Machine-learning estimates, not calculations

| Compound | Functional | Remark | Result |
|---|---|---|---|
| Pm-3n Mo3Ge (110) with a Fm-3m ZrN (100) overlayer | ML-r²SCAN+rVV10 | - | separation work 3.2 J m-2 |
| P63mc MgTe (11-20) with an I4/mmm Gd2BiO2 (001) overlayer | ML-r²SCAN+rVV10 | this method failed a lab check: work of separation | separation work 1.2 J m-2 |
| P4/mmm TiAl (001) with a Fm-3m Pd (100) overlayer | ML-r²SCAN+rVV10 | - | separation work 6.2 J m-2 |
| Ni (111) in contact with TiSi-ended Mn5Si3-structured Ti5Si3 (10−11) | ML-r²SCAN+rVV10 | this method has passed no lab check, and failed one on pairs that react | ideal work of separation (W_sep) 4 J m-2 |
| Pmmn Cu3Sn (001) with an Im-3m W (110) overlayer | ML-r²SCAN+rVV10 | - | separation work 3.3 J m-2 |
| P63/mmc Hf (10-10) with a Fm-3m LaSe (100) overlayer | ML-r²SCAN+rVV10 | - | separation work 1.8 J m-2 |
| CuAu (101) in contact with Nb-ended aluminium diboride-structured NbB2 (0001) | ML-r²SCAN+rVV10 | this method has passed no lab check, and failed one on pairs that react | ideal work of separation (W_sep) 4 J m-2 |
| Pbcn Mo2C (010) with a Pnma Nb2C (100) overlayer | ML-r²SCAN+rVV10 | - | separation work 5 J m-2 |
| P-3m1 Ta2C (0001) with a P6/mmm YB2 (10-11) overlayer | ML-r²SCAN+rVV10 | - | separation work 3.8 J m-2 |
| Pm-3m ThTe (110) with a Pm-3m TbMg (111) overlayer | ML-r²SCAN+rVV10 | - | separation work 1.6 J m-2 |
| Pm-3m TbHg (111) with a Pm-3m YZn (100) overlayer | ML-r²SCAN+rVV10 | - | separation work 2.5 J m-2 |
| P4/nmm PbClF (001) with an I-43m Ca4Al6O13 (100) overlayer | ML-r²SCAN+rVV10 | - | separation work 0.4 J m-2 |
| I4/mcm Ta2Ni (211) with a Pm-3m PrB6 (111) overlayer | ML-r²SCAN+rVV10 | - | separation work 3.6 J m-2 |
| Pm-3m NbRh3 (100) with an I4/mmm VNi3 (001) overlayer | ML-r²SCAN+rVV10 | - | separation work 5.2 J m-2 |
| P63/mmc LiO (0001) with a P63/mmc WS2 (0001) overlayer | ML-r²SCAN+rVV10 | - | separation work 0.5 J m-2 |
| P4/nmm LaOF(100) on F-43m BeSe(110) | ML-r²SCAN+rVV10 | - | separation work 0.4 J m-2 |